# Output of a DFT surrogate for known or invented materials

When In8AlP2 (C2/m, #12) is calculated with ML-r2SCAN meta-GGA, the plasma frequency is 5.02 eV. We ran ML-r²SCAN+rVV10 on Ba2ScGeO3 (P4/nmm, #129) and found that its plasma frequency is 2.47 eV. When La4Mg3Al13InSe (P-3m1, #164) is calculated with ML-r2SCAN meta-GGA, the plasma frequency is 3.28 eV. We ran ML-r2SCAN meta-GGA on Ru2AuAl3 (P4/mmm, #123) and found that its plasma frequency is 5.09 eV. We ran ML-r2SCAN meta-GGA on Ca3Ag2Ga4 (P3, #143) and found that its plasma frequency is 3.31 eV. When Ti3MnAl2C2 (P-62m) is calculated with ML-r2SCAN meta-GGA, the plasma frequency is 2.63 eV. We ran ML-r2SCAN meta-GGA on Ti6IrP2 (P6_3/m, #176) and found that its plasma frequency is 2.58 eV. When RbCu7RuCl3F12 (P1, #1) is calculated with ML-r²SCAN+rVV10, the plasma frequency is 0.37 eV. When MnPd4Pt (P2/m, #10) is calculated with ML-r2SCAN meta-GGA, the plasma frequency is 4.42 eV. When Ba10La2Si15Pt3 (Cm, #8) is calculated with ML-r2SCAN meta-GGA, the plasma frequency is 1.53 eV. We ran ML-r2SCAN meta-GGA on NiAg3IrRh3 (C2/m, #12) and found that its plasma frequency is 4.16 eV. When V3Ru4Ga (Pmmm, #47) is calculated with ML-r2SCAN meta-GGA, the plasma frequency is 3.63 eV. We ran ML-r²SCAN+U on SrLaMn2O6 (Pmm2, #25) and found that its plasma frequency is 3.38 eV. When Sr12PtAu6 (P6_3cm, #185) is calculated with ML-r2SCAN meta-GGA, the plasma energy in r2SCAN is 1.66 eV. We ran ML-r²SCAN+rVV10 on Ba4V4ZnSn3N3 (P2/m, #10) and found that its plasma frequency is 1.91 eV. We ran ML-r2SCAN meta-GGA on CoRuRh2 (Pmma, #51) and found that its plasma frequency is 4.81 eV.